Calculated results with some random noise added

wurtzite AlN (P63mc), B on Al's site next to Sc on Al's site by approximate HSE06 → fixed-charge binding energy (q = 0) 0.24 eV
wurtzite GaN, Cd replacing a Ga atom next to Zn substituting for Ga by approximate HSE06 → binding energy of the -1 complex 0.2 eV
polar orthorhombic HfO2, Mg on Hf's site next to Si on Hf's site by approximate HSE06 → pair binding energy at total charge -2 0 eV
α-Al2O3, Ga at an Al site beside Ga replacing an Al atom by approximate HSE06 → binding energy (attraction positive) for Ga_Al(0) + Ga_Al(+1) → Ga_Al–Ga_Al(+1) -0.1 eV
Hf0.5Zr0.5O2 in hafnia's polar orthorhombic form, with Hf and Zr in alternate (001) planes, nearest-neighbour configuration of substitutional Mg on the Hf site and the Y_Zr substitutional defect by approximate HSE06 → binding energy evaluated at the conduction band's bottom -0.53 eV
alpha-quartz SiO2 (P3221), As occupying one Si site in the first coordination shell of the Ga-on-Si substitution by approximate HSE06 → binding energy when E_F lies at mid-gap 1.17 eV